Output of a DFT surrogate for materials that may not exist.

When the (11-2) surface of BeV2O4 in P21/c is calculated with ML-r2SCAN+U, the surface energy γ is 1.69 J/m2.
When the (001) surface of VSi2 in Fddd is calculated with ML-GGA-PBEsol, the surface energy γ is 2.31 J/m2.